# A fitted model's guesses for possibly hypothetical materials (not calculations)

formula; space group; system; theory; result
CrFe₃NiIn₅; #99; -; ML-r²SCAN; volumetric mass density 8.39 g/cm3
Dy₂Mo₄O₁₅; #2; neutral missing molybdenum atom, Mo-rich; ML-r²SCAN; formation energy without structural relaxation 18.1 eV
BiTeCl; Pnma; (101) surface; ML-r2SCAN+rVV10; position of filled surface states above the valence band edge 0.158 eV
Rb₂SbBr₅; #107; -; ML-r2SCAN+rVV10 shifted to the HSE06 gap; 589 nm birefringence 0.231